A fitted model's guesses for possibly hypothetical materials (not simulated directly):

With ML-r2SCAN, we obtain for Ta2B on AlGaSb2(001) a γ_int of 1.39 J/m².
With ML-r2SCAN, we obtain for a film of Pd on GaN(0001) a γ_int of 0.17 J/m².
With ML-r2SCAN, we obtain for a film of Pt7Cu on 4H-SiC(0001) a γ_int of -0.77 J/m².
Calculations on a film of LaIr2 on CdTe(110) with ML-r2SCAN yield a γ_int of 0.13 J/m².
With ML-r2SCAN, we obtain for ScPt on O-terminated diamond(111) a γ_int of -6.34 J/m².
With ML-r2SCAN, we obtain for ErGa2 on InAlAs2(001) a γ_int of 0.03 J/m².
Calculations on a film of La3Sn7 on AlGaN2(000-1) with ML-r2SCAN yield a γ_int of 1.18 J/m².
With ML-r2SCAN, we obtain for a film of Nb on In2AsP(110) a γ_int of -0.39 J/m².